Machine-learning estimates, not calculations

| compound | functional | interfacial work of separation [J m⁻²] |
|---|---|---|
| Mn5Ge3(10-10) [P6_3/mcm] on Al(111) [Fm-3m] | ML-r2SCAN+rVV10 | 2.2 |
| Pnma TiB(001) on Pm-3m NbO(100) | ML-r2SCAN+rVV10 | 5.9 |